# Values estimated by a neural network for known or invented materials

ML-r2SCAN with HSE06's shift run on Se56Ge29Si15 glass (remark: a learned potential made the glass; this method failed a lab check) finished: predicted Tauc gap = 1.48 eV
ML-r2SCAN with HSE06's shift run on Se84Pt16 glass (remark: a learned potential made the glass; this method failed a lab check) finished: predicted Tauc gap = 1.46 eV
ML-r2SCAN with HSE06's shift run on amorphous Al55Si45 oxynitride with 85% N (remark: a learned potential made the glass; this method failed a lab check) finished: predicted Tauc gap = 4.44 eV
ML-r2SCAN with HSE06's shift run on Te0.82Al0.18O1.37N0.36 glass (remark: a learned potential made the glass; this method failed a lab check) finished: predicted Tauc gap = 3.17 eV
ML-r2SCAN with HSE06's shift run on amorphous As33Te37S30 (remark: a learned potential made the glass; this method failed a lab check) finished: predicted Tauc gap = 0.93 eV
ML-r2SCAN with HSE06's shift run on Hf0.93Lu0.07O0.79N0.79 glass (remark: a learned potential made the glass; this method failed a lab check) finished: predicted Tauc gap = 3.21 eV
ML-r2SCAN with HSE06's shift run on TeO2-SiO2-BaO glass (37 mol% SiO2 and 14 mol% BaO, balance TeO2) (remark: a learned potential made the glass; this method failed a lab check) finished: predicted Tauc gap = 3.84 eV
ML-r2SCAN with HSE06's shift run on amorphous Sc69Nb16Bi15 oxide (remark: a learned potential made the glass; this method failed a lab check) finished: predicted Tauc gap = 4.07 eV